Rough figures, taken from calculations and perturbed at random

At the approximate HSE06 level, a nearest-neighbor pair of a vacant Se site and a P atom occupying a Se site in 2H-WSe2 shows a binding energy (positive if they attract) (Fermi level at the valence band's top) of 0.04 eV.

At the approximate HSE06 level, the Y_La-V_O complex in hexagonal La2O3 (P-3m1) shows a binding energy (positive if they attract) (Y_La(0) + v_O(0) → Y_La–v_O(0)) of -0.27 eV.

At the approximate HSE06 level, C at a site normally held by Al in the first coordination shell of Cl at a site normally held by O in α-Al2O3 (remark: a lower state of C_Al–Cl_O(+3) may be missing; C_Al–Cl_O can rearrange into a lower defect) shows a reaction energy gain for C_Al(+2) + Cl_O(+1) → C_Al–Cl_O(+3) of 1.04 eV.

According to approximate HSE06, a complex of a single C atom replacing O and La at a site normally held by Zr at nearest-neighbour separation in monoclinic ZrO2 has a binding energy (positive if they attract) (Fermi level at the conduction band's bottom) of -1.32 eV.

At the approximate HSE06 level, B substituting for Al as a nearest neighbour of Si at a site normally held by Al in w-AlN shows a stabilization energy of the pair in B_Al(+1) + Si_Al(+1) → B_Al–Si_Al(+2) of -0.13 eV.

At the approximate HSE06 level, substitutional N on the C site with one Al atom in place of a host C atom as its nearest neighbour in C (Fd-3m) shows a binding energy of the -1 complex of 1.71 eV.

According to approximate HSE06, one Li atom in place of a host Ga atom directly beside As on the N sublattice in wurtzite GaN (P63mc) (remark: As_N–Li_Ga can rearrange into a lower defect) has a binding energy of the 0 complex of 1.99 eV.

According to approximate HSE06, P on Si's site next to interstitial H in SiGe, ordered as zinc blende (the real alloy is random) (remark: P_Si–H_i(+2) can rearrange into a lower defect; P_Si(+1) can rearrange into a lower defect) has a pair binding energy for a Fermi level at the valence band's top of -0.13 eV.

At the approximate HSE06 level, C on Si's site next to interstitial Na in α-quartz SiO2 (remark: C_Si–Na_i can rearrange into a lower defect) shows a pair binding energy at total charge +2 of -0.14 eV.

At the approximate HSE06 level, a nearest-neighbor pair of zirconium on the indium site and germanium in place of one indium atom in bixbyite In2O3 (Ia-3) shows a binding energy of the +2 complex of -0.08 eV.

At the approximate HSE06 level, Ga at a site normally held by Si with a single Sn atom replacing Si as its nearest neighbour in c-Si shows a complex binding energy, Ga_Si(-1) + Sn_Si(0) + h⁺ → Ga_Si–Sn_Si(0) of 0.07 eV.

At the approximate HSE06 level, a complex of N at a B site and substitutional N on the B sublattice in bulk hexagonal BN shows a reaction energy gain for N_B(0) + N_B(+1) → N_B–N_B(+1) of -0.03 eV.

At the approximate HSE06 level, one N atom in place of a host O atom as a nearest neighbour of N on the O sublattice in orthorhombic Si2N2O shows a binding energy (positive if they attract) (Fermi level at the conduction band's bottom) of -0.59 eV.

At the approximate HSE06 level, a V_Ga vacancy paired with a vacant O site in InGaZnO4 (P2/m) (an ordered alloy) (remark: the host may rearrange around v_Ga–v_O(+2); a lower state of v_Ga–v_O(+2) may be missing; the host may rearrange around v_Ga(0); v_Ga can rearrange into a lower defect) shows a stabilization energy of the pair in v_Ga(0) + v_O(+2) → v_Ga–v_O(+2) of 0.84 eV.

According to approximate HSE06, the Sc_Si-C_i pair in 4H-SiC (P63mc) (remark: Sc_Si–C_i(+3) can rearrange into a lower defect; Sc_Si–C_i(+3) may not be converged) has a binding energy at E_F = the valence band's top of 1.32 eV.

According to approximate HSE06, a complex of C at an O site and a H interstitial in monoclinic HfO2 (remark: C_O–H_i(+5) may not be converged) has a fixed-charge binding energy for C_O(+4) + H_i(+1) → C_O–H_i(+5) of -0.53 eV.

At the approximate HSE06 level, one Ca atom in place of a host Y atom as a nearest neighbour of the Ge_Y substitutional defect in bixbyite Y2O3 shows a binding energy (positive if they attract) (Ca_Y(-1) + Ge_Y(+1) → Ca_Y–Ge_Y(0)) of 0.61 eV.

According to approximate HSE06, a complex of Be occupying one Ga site and the Be_Ga substitutional defect at nearest-neighbour separation in β-Ga2O3 has a binding energy (positive if they attract) (between neutral defects) of -0.03 eV.

According to approximate HSE06, an empty Zn lattice site and the S-on-O substitution side by side in wurtzite ZnO (remark: S_O–v_Zn(+4) can rearrange into a lower defect; S_O–v_Zn(+4) may not be converged; S_O–v_Zn can rearrange into a lower defect; the host may rearrange around S_O(+2)) has a binding energy (positive if they attract) (S_O(+2) + v_Zn(+1) + h⁺ → S_O–v_Zn(+4)) of 5.76 eV.

At the approximate HSE06 level, a single Sr atom replacing Hf paired with a single Y atom replacing Zr at nearest-neighbour distance in Hf0.5Zr0.5O2 in hafnia's polar orthorhombic form, with Hf and Zr in alternate (001) planes (remark: the host may rearrange around Sr_Hf–Y_Zr(+1); the host may rearrange around Sr_Hf(+2)) shows a complex binding energy for total charge +1 of 0.17 eV.

At the approximate HSE06 level, a Si_Ge substitution beside gallium substituting for germanium in diamond-cubic Ge (Fd-3m) shows an association energy for Ga_Ge(-1) + Si_Ge(0) → Ga_Ge–Si_Ge(-1) of 0.09 eV.

According to approximate HSE06, the nearest-neighbour configuration of a single N atom replacing O and one Si atom in place of a host Al atom in rhombohedral LaAlO3 has a binding energy for E_F pinned at the conduction band's bottom of 0.22 eV.

According to approximate HSE06, the Te_As substitutional defect in the first coordination shell of substitutional Te on the As site in zinc-blende AlAs (remark: the host may rearrange around Te_As–Te_As(0)) has a charge-neutral pair binding energy of 0.43 eV.

At the approximate HSE06 level, N on the P site next to a N_P substitution in zinc-blende GaP shows a binding energy for E_F pinned at the valence band's top of 0.09 eV.

According to approximate HSE06, a vacancy of O next to interstitial H in anatase TiO2 (I41/amd) (remark: the atom fills the vacancy) has a binding energy (positive if they attract) (v_O(+2) + H_i(+1) + 2 e⁻ → v_O–H_i(+1)) of 0.43 eV.

At the approximate HSE06 level, the C_S-Se_S complex in 2H-MoS2 (P63/mmc) shows a complex binding energy with E_F at mid-gap of -0.01 eV.

At the approximate HSE06 level, a complex of a B atom occupying a Si site and N on the O site in zircon-type HfSiO4 shows an association energy for B_Si(-1) + N_O(-1) → B_Si–N_O(-2) of -0.46 eV.

At the approximate HSE06 level, one C atom in place of a host As atom paired with Cu at a site normally held by Ga at nearest-neighbour distance in zinc-blende GaAs (remark: C_As–Cu_Ga(0) may not be converged) shows a binding energy of the neutral pair of -0.04 eV.